Estimates from a network trained on simulations for known or invented materials (not simulated directly)

ML-r2SCAN run on crystalline Zr3ScIn4/ZrO2 interface, interfacial oxygen 4.5 nm⁻² (remark: a learned potential made the glass; this method failed a lab check) finished: effective work function = 3.64 eV
ML-r2SCAN run on MoLu/ZrO2 interface (remark: a learned potential made the glass; this method failed a lab check) finished: effective work function = 3.60 eV
ML-r2SCAN run on Tc3Rh/ZrO2 interface (remark: a learned potential made the glass; this method failed a lab check) finished: effective work function = 4.34 eV
ML-r2SCAN run on largely disordered Ru3Pb/Al2O3 interface, interfacial oxygen 2 nm⁻² (remark: a learned potential made the glass; this method failed a lab check) finished: effective work function = 4.90 eV